Rb4CaBr6 [R-3c, no. 167] by ML-r2SCAN+rVV10 shifted to the HSE06 gap → birefringence at a wavelength of 589 nm 0.0047